BaLaSi2Pd4 (I-4m2, No. 119); ML-GGA-PBEsol; room-temperature resistivity 31.8 uOhm cm
YNiF (P-62m, No. 189); ML-r²SCAN; room-temperature resistivity 74 uOhm cm
Ti5CrRu4 (P4/mmm, No. 123); ML-r²SCAN; room-temperature resistivity 11.8 uOhm cm
LaCa2 (P63/mmc, No. 194); ML-r²SCAN; room-temperature resistivity 114 uOhm cm
AlZn2InPt4 (R-3m); ML-GGA-PBEsol; room-temperature resistivity 9.3 uOhm cm
Si2Te3Os9Pd3Se (P31m, No. 157); ML-r²SCAN; room-temperature resistivity 61 uOhm cm
Ca4MnCd4Fe2N8 (P-6m2, No. 187); ML-r²SCAN; room-temperature resistivity 75 uOhm cm
Cu3Zr (P63/mmc, No. 194); ML-r²SCAN; room-temperature resistivity 33.6 uOhm cm
YIrIn (Pnma, No. 62); ML-GGA-PBEsol; room-temperature resistivity 41.4 uOhm cm
PtFeB2 (Amm2, No. 38); ML-GGA-PBEsol; room-temperature resistivity 31.9 uOhm cm
In17GaSn2Rh2 (P-1); ML-r²SCAN; room-temperature resistivity 46.3 uOhm cm
Ti4Ge3N (Pm-3m, No. 221); ML-r²SCAN; room-temperature resistivity 52 uOhm cm
Nb6GaB7 (R3c); ML-GGA-PBEsol; room-temperature resistivity 19.6 uOhm cm
Sm2ScTaCo2Rh6 (P4/mmm); ML-r²SCAN; room-temperature resistivity 21.5 uOhm cm
AuSi2Al5 (Immm, No. 71); ML-r²SCAN; room-temperature resistivity 13.9 uOhm cm
Ti2Pt2In (P42/mnm, No. 136); ML-r²SCAN; room-temperature resistivity 52 uOhm cm
Ti19Al3Ag7 (I4mm); ML-r²SCAN; room-temperature resistivity 71 uOhm cm
Y3Pd2AgO3 (Pmmm, No. 47); ML-r²SCAN; room-temperature resistivity 24.1 uOhm cm
Fe3AlGeSi2 (Cmcm); ML-r²SCAN; room-temperature resistivity 27.2 uOhm cm
Zr3Pt4Ge2 (P-62m, No. 189); ML-r²SCAN; room-temperature resistivity 92 uOhm cm
1T-cobalt ditelluride; ML-PBEsol with spin–orbit coupling; room-temperature resistivity 24.8 uOhm cm
La4RuN2 (Cmcm, No. 63); ML-r²SCAN; room-temperature resistivity 146 uOhm cm
YAu2Ga (Fm-3m, No. 225); ML-PBEsol with spin–orbit coupling; room-temperature resistivity 44.9 uOhm cm
Th3VNiB7 (P3m1, No. 156); ML-r²SCAN; room-temperature resistivity 46.2 uOhm cm
Fe3Al2S4 (Cmcm, No. 63); ML-r²SCAN; room-temperature resistivity 99 uOhm cm
Co2CuGe3 (Cmmm, No. 65); ML-r²SCAN; room-temperature resistivity 16.2 uOhm cm
Sr8NiAu2 (C2/m, No. 12); ML-r²SCAN; room-temperature resistivity 52 uOhm cm
LaTiZnGeBi2 (Cmcm); ML-r²SCAN; room-temperature resistivity 67 uOhm cm
RbMg2Ga2Ag (P6/mmm); ML-r²SCAN; room-temperature resistivity 23.5 uOhm cm
fluorite-type rhodium dihydride; ML-r²SCAN; room-temperature resistivity 8.4 uOhm cm
Pt2AlS (P63/mmc, No. 194); ML-r²SCAN; room-temperature resistivity 31.0 uOhm cm
Gd3Co4Ge4 (I-43m, No. 217); ML-r²SCAN; room-temperature resistivity 97 uOhm cm